# Output of a DFT surrogate for real and hypothetical materials (not simulated directly)

With ML-r2SCAN+U and HSE06, we obtain for K$_3$Na$_3$Cr$_2$F$_{12}$ (R$\bar{3}$m) an ε$_∞$ of 1.99.

With ML-r2SCAN+rVV10, we obtain for Pm-3m CoGa(110) on I4/mmm NbPd3(001) (remark: this method failed a lab check) a work of interfacial separation of 4.13 J m⁻².

With ML-r2SCAN on a learned potential's paths, we obtain for bismuth diffusing interstitially in LiBiO$_2$ (Iba2) (ion charge: 2, path: the easiest) a migration energy of 0.42 eV.

Calculations on TiMoSe4 (P4mm) with ML-r2SCAN+D4 yield a bulk elastic modulus of 38.8 GPa.